Pd7Se12 (space group C2/m) by ML-r2SCAN+rVV10 => bandgap calculated with spin–orbit coupling (SOC) 0.00 eV
BiGaCrO6 (space group P42nm) by ML-r2SCAN shifted to the HSE06 gap => n(E ⊥ c) at 589 nm 2.65
GeY (space group Fm-3m) by ML-r2SCAN+rVV10 => absorptive part of the interband relative permittivity at 2 eV 9.9
HgPtTe (space group Pca2_1) by ML-DFT (r2SCAN) => E_coh 2.98 eV/atom